## Be2InGe3PN8 in P2_1
ML-HSE06 with spin-orbit coupling where it matters, over all directions results
effective mass of electrons: 0.4 m0

## C14H9CuNO5 in P2_1
ML-r2SCAN+rVV10 results
effective mass of electrons: 19 m0